Machine-learning estimates, not calculations

formula; theory; remark; work of separation [J/m²]
P4/nmm InBi(001) on P-421m BaS3(001); ML-estimated r2SCAN+rVV10; this method failed a lab check: work of separation; 0.4
hexagonal PtSb(10-10)/orthorhombic gadolinium scandate (100) stack; ML-estimated r2SCAN+rVV10; this method failed a lab check: work of separation; 0.7